formula & symmetry & case & theory & remark & result \\
\hline
CaY4S7 & Cm & (010) surface, from the bulk band edges & ML-HSE06 hybrid DFT & - & ionization energy 5.54 eV \\
NbPd3/AlGaAs2(110) & - & - & ML-r2SCAN with HSE06 band edges & this method failed a lab check & electron barrier height 0.87 eV \\
Ba2SrTi11BiSbO30 & #2 & - & ML-r2SCAN and r2SCAN+rVV10 & - & high-frequency dielectric constant 4.76 \\
Ca9Al9Zn2Ga3Ge4 & #189 & - & ML-HSE06 hybrid DFT & - & estimated energy band gap 0.00 eV \\
BaNi3 & #194 & - & ML-r2SCAN meta-GGA & without LO-TO splitting & highest phonon wavenumber at q = 0 (without LO–TO splitting) 281 cm⁻¹ \\
NaTlF4(101) & #141 & from the bulk band edges & ML-HSE06 hybrid DFT & - & ionization energy 10.03 eV \\
crystalline Nb3TiC4 gate on HfO2, with 2 O/nm² at the interface & - & - & ML-r2SCAN meta-GGA & a learned potential made the glass; this method failed a lab check & effective gate work function φm,eff 5.13 eV \\
MoO(SO4) & P4/n & (101) surface & ML-r2SCAN+U & - & ionization energy 6.85 eV \\
Cu2In2Te3S & #5 & point defect Sn_In & ML-r2SCAN+rVV10 with HSE06 band edges & further charges may be stable & (+1/0) thermodynamic transition level above the valence band edge 0.73 eV \\
Zr3Al gate on HfO2 & - & - & ML-r2SCAN meta-GGA & a learned potential made the glass; this method failed a lab check & effective gate work function φm,eff 3.50 eV \\
LiSi3N4 & #60 & point defect Si_i & ML-DD-RSH-CAM & further charges may be stable & (0/-1) thermodynamic transition level above the valence band edge 4.63 eV \\
Cs7NaSr8C12O36 & #1 & - & ML-r2SCAN meta-GGA & - & high-frequency dielectric constant 2.57 \\
C13H9SeO6 & #2 & - & ML-r2SCAN+rVV10 & - & electron effective mass 5.3 mₑ \\
Na2Ti4Co2TcTeO16 & #14 & - & ML-r2SCAN+U & - & K0 109 GPa \\
tetragonal Ba3SiO5(112) on top of monoclinic SrBi2O4(100) & - & - & ML-r2SCAN+rVV10 with HSE06 band edges & - & VBO (Ba3SiO5 relative to SrBi2O4) 1.16 eV \\
amorphous Si18Sb10Te51Se21 & - & - & ML-r2SCAN+D3 & a learned potential made the glass & per-atom formation energy -0.08 eV per atom \\